| compound | space group | theory | result |
|---|---|---|---|
| K2PuBr6 | C2/m | ML-r2SCAN+U+rVV10 | predicted band gap in the presence of spin-orbit coupling 1.17 eV |
| Ca3AlN3 | P63/m | ML-r2SCAN | Fröhlich coupling constant α for electrons 0.95 |
| C14Nd9CuN6S | Ama2 | ML-r2SCAN+rVV10 shifted to the HSE06 gap | ideal solar cell efficiency for a 0.5 μm thick absorber with direct absorption only 16.4 % |
| AgYbF4 | I41/a | ML-r2SCAN shifted to the HSE06 gap | refractive index at 589 nm (E ⊥ c) 1.61 |